Learned estimates of DFT results for materials that may not exist

When ErPt3/β-Ga2O3(-201) is calculated with ML-DFT-r2SCAN, the interfacial energy is 0.2 J m⁻².
When YAg/SiGe(110) is calculated with ML-DFT-r2SCAN, the interfacial energy is -0.7 J m⁻².